Estimates, from a fitted model

For each compound: ML-estimated formation enthalpy [eV/atom]; ML-estimated shear modulus [GPa]; ML-estimated melting point [K]; ML-estimated bulk modulus [gigapascals]
Ca2Mg3H10 = -0.39 34 995 48.2
Na3MoN3 = -0.47 27 1033 49.5
Rh0.04Ir0.96H1.5 = 0.12 65 977 191
Cd0.95Y0.05O = -1.45 44 1614 142
ZrBr2.46Cl0.77 = -1.72 9 755 14.4
K2Li3Al3H14 = -0.27 20 694 24.0
Ag3PS3 = -0.23 9 850 33.6
SrAlSiO4F = -3.55 70 1827 121
LiPrS2 [R-3m] = -2.06 30 1683 50
HfAl1.8Pd1.2 = -0.80 67 1723 146
CdH2 = 0.17 14 452 28.4
zinc metaborate = -2.52 100 1615 195
Cu8GeTe6 [F-43m] = -0.15 22 1112 58
LaPtO3 = -2.25 56 1882 179
Ga3Bi5O12 = -1.59 38 1270 74
Nb2Ni17 = -0.16 90 1656 205